Machine-learning estimates, not calculations

With surrogate HSE06, we obtain for an interstitial Mn atom paired with a Ga substitutional on Al in aluminium nitride (AlN) an E_bind for Ga_Al⁰ + Mnᵢ¹⁺ → (Ga_Al–Mnᵢ)¹⁺ (energy cost of separating the pair) of 0.1 eV.

With estimated HSE06, we obtain for W on Al's site next to interstitial K in rhombohedral LaAlO3 [R-3c] an E_bind for W_Al¹⁻ + Kᵢ¹⁺ + e⁻ → (W_Al–Kᵢ)¹⁻ (energy cost of separating the pair) of 0.47 eV.

Calculations on As on Zr's site next to interstitial Cr in monoclinic ZrO2 [P21/c] with surrogate HSE06 yield an E_bind for Fermi energy at the conduction band edge (energy cost of separating the pair) of 1 eV.

With ML-HSE06, we obtain for As on O's site next to interstitial C in alpha-Al2O3 [R-3c] an E_bind for As_O³⁺ + Cᵢ⁴⁺ → (As_O–Cᵢ)⁷⁺ (energy cost of separating the pair) of -2.18 eV.

With surrogate HSE06, we obtain for an In substitutional on Zr paired with a Ca substitutional on Hf in monoclinic ordered Hf₀.₅Zr₀.₅O₂ [Pc] (ordered alloy) an E_bind for Fermi energy at mid-gap (energy cost of separating the pair) of -0.25 eV.

Calculations on a Ni substitutional on Ga paired with a Cl substitutional on As in gallium monoarsenide (GaAs) with estimated HSE06 yield an E_bind for Cl_As²⁺ + Ni_Ga¹⁻ → (Cl_As–Ni_Ga)¹⁺ (energy cost of separating the pair) of 1.03 eV.

Calculations on a P substitutional on Si paired with a Cl substitutional on Si in 4H-carborundum with estimated HSE06 yield an E_bind for Cl_Si²⁻ + P_Si¹⁺ + e⁻ → (Cl_Si–P_Si)²⁻ (energy cost of separating the pair) of 1.35 eV.

Calculations on Li on In's site next to P on O's site in bixbyite In2O3 [Ia-3] with ML-predicted HSE06 yield an E_bind for Li_In²⁻ + P_O³⁺ → (Li_In–P_O)¹⁺ (energy cost of separating the pair) of 4 eV.

Calculations on a Nb substitutional on Hf paired with an As substitutional on Hf in monoclinic hafnium(IV) oxide with ML-predicted HSE06 yield an E_bind for Fermi level at the host's own trapped hole's level (energy cost of separating the pair) of 0.07 eV.

Calculations on a S substitutional on N paired with a Cl substitutional on N in gallium mononitride (GaN) with estimated HSE06 yield an E_bind for Cl_N⁰ + S_N¹⁺ → (Cl_N–S_N)¹⁺ (energy cost of separating the pair) of 0 eV.

With surrogate HSE06, we obtain for Ag on Si's site next to B on Si's site in alpha-quartz SiO2 [P3221] an E_bind for neutral pair from neutral constituents (energy cost of separating the pair) of 1.63 eV.

Calculations on an interstitial Cl atom paired with a substitutional Ag impurity in elemental silicon (Si) with ML-predicted HSE06 yield an E_bind for Ag_Si¹⁻ + Clᵢ⁰ → (Ag_Si–Clᵢ)¹⁻ (energy cost of separating the pair) of 1.45 eV.